Estimated by a model fitted to DFT

We ran surrogate HSE06 on a Cl_i interstitial paired with a Co_i interstitial in bixbyite In2O3 [Ia-3] and found that its fixed-charge binding energy (q = +3) is -0.53 eV.
When the Zn_La-Cl_i complex in A-La2O3 is calculated with ML-predicted HSE06, the binding energy for Zn_La(+1) + Cl_i(+2) → Zn_La–Cl_i(+3) is 0.95 eV.
When one I atom in place of a host P atom paired with substitutional Ti on the Ga site at nearest-neighbour distance in zinc-blende GaP [F-43m] is calculated with ML-predicted HSE06, the association energy for I_P(+2) + Ti_Ga(-1) → I_P–Ti_Ga(+1) is 1.38 eV.
When the S_C-Sb_C pair in cubic diamond (C) is calculated with estimated HSE06 (remark: shallow levels aren't counted), the location of ε(+3/+2) above the valence band edge is 0.96 eV.
When a vacant tellurium site paired with a missing zinc atom in zinc-blende ZnTe is calculated with surrogate HSE06, the stabilization energy of the pair in v_Te(+2) + v_Zn(-2) → v_Te–v_Zn(0) is 1.7 eV.
We ran ML-estimated HSE06 on the Ba_Hf substitutional defect adjacent to Br on the O sublattice in monoclinic HfO2 (remark: shallow levels aren't counted) and found that its transition level above valence band (-1/-3) is 5.47 eV.
When the Ag interstitial, q = 0 in HfZrO4 (ordered ferroelectric) is calculated with surrogate HSE06, the activation energy for migration is 1.4 eV.
When Sb on the Ge site next to a N atom at an interstitial site in germanium is calculated with ML-estimated HSE06, the binding energy for E_F pinned at the valence band's top is -0.05 eV.
We ran ML-predicted r2SCAN on interstitial Lu atoms in the +3 charge state in monoclinic ZrO2 and found that its migration barrier is 2.14 eV.
When a complex of Sn at a Si site and a Fe interstitial in c-Si is calculated with ML-predicted HSE06, the charge-neutral pair binding energy is -0.01 eV.
We ran ML-HSE06 on a complex of Be on the Al sublattice and C at a site normally held by La at nearest-neighbour separation in rhombohedral LaAlO3 [R-3c] (remark: shallow levels aren't counted) and found that its transition level above valence band (+2/+1) is 0.89 eV.
We ran ML-HSE06 on Na on Si's site next to interstitial vanadium (V, which isn't a vacancy) in zinc-blende SiGe [F-43m] (an ordered alloy) (remark: shallow levels aren't counted) and found that its charge-state transition level (-1/0) referenced to the VBM is 0.47 eV.